Predictions of a model fitted to DFT (not calculations)

Co(0001)/CeO$_{2}$(111) (fluorite structure) | ML-r²SCAN+rVV10 with HSE06 band edges | electron barrier height: 0.8 eV
V(110) on In2O3(110) (bixbyite structure) | ML-r²SCAN+rVV10 with HSE06 band edges | electron barrier height: -0.6 eV
Ce(001)/LaPO$_{4}$(010) (monazite structure) | ML-r²SCAN+rVV10 with HSE06 band edges | electron barrier height: 2.2 eV
Au(111)/ThO$_{2}$(110) (fluorite structure) | ML-r²SCAN+rVV10 with HSE06 band edges | electron barrier height: 4.3 eV